compound & functional & remark & dielectric constant κ (static) \\
\hline
amorphous Hf83Mg10Zr7 oxide & ML-r2SCAN & a learned potential made the glass & 19.2 \\
a-(B$_2$O$_3$)$_{0.449}$(WO$_3$)$_{0.464}$(SiO$_2$)$_{0.087}$ & ML-r2SCAN & a learned potential made the glass & 6.03 \\